a Ta3Fe gate on a-Al2O3 was studied in ML-DFT-r2SCAN (remark: a learned potential made the glass), where its work of separation with slabs frozen at the interface geometry equals 3.01 J m⁻².
amorphous Fe75Hf25 oxide was studied in ML-DFT-r2SCAN (remark: a learned potential made the glass), where its εs equals 16.8.
C16H11Cl3O5 (P-1, #2) was studied in ML-r²SCAN+rVV10, where its average electron effective mass equals 8.0 mₑ.
Sb3AsS6 (Pmn2_1, #31) was studied in ML-GW (G0W0 from r²SCAN), where its predicted bandgap equals 1.60 eV.